Surrogate-model predictions

| Crystal | Method | Remark | Work of separation [J m⁻²] |
|---|---|---|---|
| Ir(111) deposited on Mo<sub>5</sub>Si<sub>3</sub>(110) | ML-r2SCAN+rVV10 | - | 5.6 |
| Cmcm ZrGe2(010) on P4/nmm WO3(001) | ML-r2SCAN+rVV10 | this method failed a lab check: work of separation | 1.8 |
| Pd<sub>2</sub>Si(11−21)/Zn(0001) interface | ML-r2SCAN+rVV10 | this method has passed no lab check, and failed one on pairs that react | 2 |
| Mn<sub>2</sub>Au(110) deposited on PdCoO<sub>2</sub>(01-15) | ML-r2SCAN+rVV10 | - | 2.9 |
| Cu<sub>2</sub>SnTe<sub>3</sub>(010) deposited on HfGe<sub>2</sub>(021) | ML-r2SCAN+rVV10 | - | 0.8 |
| Pnma LaGaO3(110) on Pnna SnWO4(010) | ML-r2SCAN+rVV10 | - | 0.9 |
| TiB(001) deposited on LaPd<sub>3</sub>(100) | ML-r2SCAN+rVV10 | - | 4.6 |
| CoAl(110) deposited on Li<sub>2</sub>Te(111) | ML-r2SCAN+rVV10 | this method failed a lab check: work of separation | 0.8 |
| P63/mmc NbSe2(0001) on I41/amd ScVO4(100) | ML-r2SCAN+rVV10 | this method failed a lab check: work of separation | 0.4 |
| ZrMo<sub>2</sub>(110) deposited on rhombohedral Ga<sub>2</sub>O<sub>3</sub>(01-12) | ML-r2SCAN+rVV10 | this method failed a lab check: work of separation | 3 |
| P63mc CdBr2(0001) [4H polytype] on Fm-3m CaO(100) | ML-r2SCAN+rVV10 | - | 0.3 |
| Pm-3n Nb3Pt(100) on Fm-3m Co2MnGe(100) | ML-r2SCAN+rVV10 | - | 4.9 |
| Pm-3m KMgF3(110) on P-3m1 CaI2(0001) | ML-r2SCAN+rVV10 | - | 0.2 |
| HoS(100) deposited on BeTe(110) | ML-r2SCAN+rVV10 | this method failed a lab check: work of separation | 0.7 |
| CaO(110)/Cu(111) interface | ML-r2SCAN+rVV10 | this method failed a lab check: a work of adhesion's change between two substrates | 1.4 |
| HfSi<sub>2</sub>(101)/In(101) interface | ML-r2SCAN+rVV10 | this method has passed no lab check, and failed one on pairs that react | 1.5 |
| Sr<sub>2</sub>TiO<sub>4</sub>(001) deposited on RbLaO<sub>2</sub>(10-14) | ML-r2SCAN+rVV10 | - | 1.3 |
| Al-terminated Ti<sub>3</sub>AlC<sub>2</sub>(0001)/Ce(001) interface | ML-r2SCAN+rVV10 | this method has passed no lab check, and failed one on pairs that react | 2.6 |
| PmPo(100) deposited on Mg<sub>2</sub>PN<sub>3</sub>(100) | ML-r2SCAN+rVV10 | this method failed a lab check: work of separation | 0.7 |
| Rh(111) deposited on Ti<sub>5</sub>Se<sub>4</sub>(110) | ML-r2SCAN+rVV10 | - | 2.6 |
| LaPb<sub>3</sub>(110) deposited on Co<sub>2</sub>FeAl(111) | ML-r2SCAN+rVV10 | - | 2.6 |
| SmSI(0001) deposited on BaF<sub>2</sub>(111) | ML-r2SCAN+rVV10 | - | 0.3 |
| Pm-3m SrZrO3(100) on I4/m Ba2CaWO6(110) | ML-r2SCAN+rVV10 | - | 2.7 |
| R-3m Sb2Te3(0001) on Fddd Sc2S3(001) | ML-r2SCAN+rVV10 | - | 0.4 |
| Ti<sub>2</sub>O(01-11) deposited on Fe(100) | ML-r2SCAN+rVV10 | - | 4.3 |
| Pnnm PtGe2(110) on I41md NbAs(101) | ML-r2SCAN+rVV10 | - | 2 |
| ZrNi<sub>3</sub>(0001) deposited on TiO<sub>2</sub>(101) [P4<sub>2</sub>/mnm] | ML-r2SCAN+rVV10 | this method failed a lab check: work of separation | 2.3 |
| P63/mcm Hf5Ge3(10-10) on C2/m Pt3Si(10-1) | ML-r2SCAN+rVV10 | - | 4.9 |
| PdGe(101) deposited on CsF(110) | ML-r2SCAN+rVV10 | this method failed a lab check: work of separation | 0.4 |
| NdGa<sub>2</sub>(0001) deposited on ScAl<sub>3</sub>N<sub>4</sub>(010) [wurtzite (11-20)] | ML-r2SCAN+rVV10 | this method failed a lab check: work of separation | 1.9 |
| Li<sub>3</sub>N(10-10) deposited on cubic C(110) | ML-r2SCAN+rVV10 | - | 1 |
| Ti<sub>3</sub>Al(0001) deposited on Ca<sub>2</sub>SnO<sub>4</sub>(010) | ML-r2SCAN+rVV10 | this method failed a lab check: work of separation | 4.2 |